1. Ag2HgSiS4 (I-42m), P on Si's site: ML-HSE06 (remark: further charges may be stable) transition level above valence band (+1/0) 1.54 eV
2. MgZn3Te4 (P-43m), Zn on Te's site: ML-r2SCAN with HSE06 band edges (remark: further charges may be stable) transition level above valence band (+1/0) 1.07 eV
3. cesium beryllium vanadium sulfide (CsBeVS₃) (P2₁/m, #11), vanadium on the beryllium site: ML-r2SCAN with HSE06 band edges (remark: further charges may be stable) transition level above valence band (+1/0) 1.05 eV
4. calcium beryllium telluride (Ca₃BeTe₄) (P-43m, #215), Caᵢ defect: ML-r2SCAN+rVV10 with HSE06 band edges (remark: further charges may be stable) transition level above valence band (+1/0) 2.63 eV
5. HgZnS2 (Pmn21), interstitial H: ML-r2SCAN with HSE06 band edges (remark: further charges may be stable) transition level above valence band (+1/0) 1.47 eV
6. P-phase Cu₂MoS₄, F_{S} defect: ML-HSE06 (remark: further charges may be stable) transition level above valence band (+1/0) 0.85 eV
7. CaHfP₂O₈ (I-4m2, #119), Hᵢ defect: ML-r2SCAN with HSE06 band edges (remark: further charges may be stable) transition level above valence band (+1/0) 4.58 eV
8. SrMoO4 (P2/c), interstitial Mo: ML-r2SCAN with HSE06 band edges (remark: further charges may be stable) transition level above valence band (+1/0) 3.50 eV
9. SrSeO₃ (P2₁/m, #11), Cl_{O} defect: ML-r2SCAN with HSE06 band edges (remark: further charges may be stable) transition level above valence band (+1/0) 2.88 eV
10. CuSCN (R3m), interstitial H: ML-HSE06 (remark: further charges may be stable) transition level above valence band (+1/0) 0.31 eV
11. rubidium thallium yttrium sulfide (RbTlY₂S₄) (P-6m2, #187), Ba_{Rb} defect: ML-DD-RSH-CAM (remark: further charges may be stable) transition level above valence band (+1/0) 3.01 eV
12. silver gallium oxide (AgGaO₂) (R-3m, #166), Gaᵢ defect: ML-r2SCAN with HSE06 band edges (remark: further charges may be stable) transition level above valence band (+1/0) 1.96 eV
13. barium hafnium fluoride (Ba₃HfF₁₀) (Cmcm, #63), Nb_{Hf} defect: ML-HSE06 (remark: further charges may be stable) transition level above valence band (+1/0) 4.82 eV
14. magnesium mercury cadmium sulfide (Mg₂HgCdS₄) (I-42m, #121), La_{Hg} defect: ML-HSE06 (remark: further charges may be stable) transition level above valence band (+1/0) 2.59 eV
15. Li₄Ca₂MgSi₂N₆ (C2/m, #12), Al_{Mg} defect: ML-HSE06 (remark: further charges may be stable) transition level above valence band (+1/0) 3.87 eV
16. Ga₂AlSbTe₆ (P1, #1), Dy_{Sb} defect: ML-HSE06 (remark: further charges may be stable; 4f levels left out) transition level above valence band (+1/0) 0.02 eV
17. CaSiO₃ (P2₁2₁2₁, #19), F_{O} defect: ML-r2SCAN with HSE06 band edges (remark: further charges may be stable) transition level above valence band (+1/0) 5.27 eV
18. GeAs₂S₄ (R3m, #160), Hᵢ defect: ML-DD-RSH-CAM (remark: further charges may be stable) transition level above valence band (+1/0) 0.79 eV
19. beta-KBH₄, Ba_{K} defect: ML-HSE06 (remark: further charges may be stable) transition level above valence band (+1/0) 6.42 eV
20. EuAsO₂Br (P2₁/m, #11), V_{O} defect: ML-HSE06 (remark: further charges may be stable) transition level above valence band (+1/0) 0.67 eV
21. thulium aluminum oxide (Tm₃AlO₆) (R-3, #148), V_{O} defect: ML-DD-RSH-CAM (remark: further charges may be stable; 4f levels left out) transition level above valence band (+1/0) 5.24 eV
22. calcium cerium nitride (Ca₅Ce₂N₆) (C2/m, #12), Pr_{Ca} defect: ML-HSE06 (remark: further charges may be stable; 4f levels left out) transition level above valence band (+1/0) 1.94 eV
23. AgInTe2 (I-42d), In on Te's site: ML-r2SCAN with HSE06 band edges (remark: further charges may be stable) transition level above valence band (+1/0) 0.54 eV
24. ZnTa2O6 (P42/mnm), W on Ta's site: ML-HSE06 (remark: further charges may be stable) transition level above valence band (+1/0) 3.17 eV